Neural-network predictions for real and hypothetical materials.

Q: What does ML-DFT (r2SCAN) give for Ta4Ti4Mn2Zn6CoIr in P1?
A: The interband part of Im ε(ω) at a photon energy of 5 eV is 11.

Q: What does ML-DFT (r2SCAN) give for Mg3Ni2In in P4/mmm?
A: The interband part of Im ε(ω) at a photon energy of 5 eV is 3.8.